Wherever a method is named below, the value is a machine-learned estimate of what it would give, not a calculation or measurement. Some random noise has been added.

Turning to interstitial Li at the interface that Si(001) forms with La (remark: an idealized interface), the estimated r2SCAN interface segregation energy (referenced to the dopant inside the semiconductor, negative if the best interface site attracts it) amounts to 0.0 eV.
The pair binding energy (energy of the isolated neutral defects minus that of the neutral pair) for H at an interstitial site next to one Ta atom in place of a host Al atom in α-Al2O3, according to estimated HSE06, is 2.5 eV.
What does estimated HSE06 give for the neutral complex binding energy of ZrO2 (P21/c) with the Ni interstitial sitting right next to Sb substituting for O? 2.16 eV.
[estimated r2SCAN] The dopant segregation energy (positive if the dopant prefers the semiconductor interior to every interface site) for substitutional Al at the boundary between Si(110) and a film of IrGa (remark: an idealized interface) is about -2.05 eV.
For reference, the estimated r2SCAN+rVV10 work of separation for an interface holding F at 0.43 monolayer coverage between NiAl(110) and VC(001) (rock salt structure) (remark: this method has passed no lab check, and failed one on pairs that react) is about 0.9 J/m².
The entry for ZrGe on SiGe(001) with Be on the Si sublattice at the interface (remark: an idealized interface) records the estimated r2SCAN interface segregation energy (referenced to the dopant inside the semiconductor, negative if the best interface site attracts it) as -1.31 eV.
The work of separation (relaxed, with the impurity staying on whichever surface gives the lower energy) that estimated r2SCAN assigns to the interface between Rh(111) and ThO2(111) (fluorite structure) containing S at an areal density of 12.9 nm^-2 (remark: not checked against measurements) is 0.16 J/m².
Here the neutral complex binding energy for Cr at a site normally held by Si and Ag substituting for Ge on neighbouring sites in SiGe, ordered as zinc blende (the real alloy is random) is given by estimated HSE06 as 0.0 eV.
Question: For the Au_i defect immediately neighbouring an interstitial Ni atom in In2O3 (Ia-3) (remark: all defects neutral), what is the binding energy in estimated HSE06? Answer: 1.1 eV.
We report the estimated r2SCAN relaxed separation work for ζ-Fe2N-type W2C(111) coated with Tl(0001), with F at a dose of 8.2e14 cm^-2 at the boundary (remark: not checked against measurements) as 0.6 J/m².
For F at an interstitial site and S occupying one O site in adjacent positions in the litharge-type SnO lattice, we find the estimated HSE06 binding energy (neutral pair relative to its separate neutral parts, positive if bound) to be 0.6 eV.
Q: What is the estimated HSE06 pair binding strength (energy by which the neutral pair lies below its separate neutral constituents) for a pair of adjacent defects in germanium comprising Ni at an interstitial site and the Mn interstitial? A: 0.8 eV.
The incremental interstitial binding energy for an extra Fe atom between lattice sites attached to a single P4V defect in Si (remark: all defects neutral), according to estimated HSE06, is about 3.0 eV.
Q: What is the estimated HSE06 pairwise binding energy for the Fe interstitial paired with one Cd atom in place of a host Ga atom at nearest-neighbour distance in InGaAs2 (remark: all defects neutral)? A: 1.2 eV.
Estimated neutral complex binding energy for the nearest-neighbour configuration of a single Na atom replacing Si and a single N interstitial in SiGe, ordered as zinc blende (the real alloy is random) (estimated HSE06): 1.58 eV.
For Cu occupying one Si site next to Be substituting for Zr in ZrSiO4 (remark: all defects neutral), the estimated HSE06 binding energy is about 0.6 eV.
When the Si monovacancy in SiGe (F-43m) after capturing interstitial Cu is treated with estimated HSE06, the pair binding energy (energy of the isolated neutral defects minus that of the neutral pair) is 2.8 eV.
At the estimated HSE06 level, the neutral-pair binding energy for Fe substituting for Zr next to a single H atom replacing O in zircon, ZrSiO4 is 1.7 eV.
